To the reader: each result here is what a machine-learned model estimates the named functional would give, not a calculation or measurement. Some random noise has been added.

With estimated r2SCAN, the dopant segregation energy (best interface site relative to the semiconductor interior, negative if the interface is preferred) for the O interstitial in the interfacial region of NiP3/Si(110) (remark: an idealized interface) is -0.4 eV.
[estimated r2SCAN] The interfacial segregation energy for substitutional Te at the Er (hcp)/Si(111) interface (remark: an idealized interface) is about -1.15 eV.
Here the segregation energy per atom (most stable interface position minus a position inside the semiconductor) for B at a site normally held by Si at the junction of Nb3Au2 and SiGe(110) (remark: an idealized interface) is given by estimated r2SCAN as about -1.4 eV.
The estimated r2SCAN number for the dopant segregation energy (positive if the dopant prefers the semiconductor interior to every interface site) of an interface between ScPd3 and Si(001) containing an interstitial O atom (remark: an idealized interface) is -0.74 eV.
The estimated r2SCAN data give the segregation energy (final minus initial energy as the dopant leaves the semiconductor interior for the best interface site) for an interface between amorphous HfO2 and Si(001) containing an interstitial F atom (remark: an idealized interface; a learned potential made the glass) as -2.1 eV.
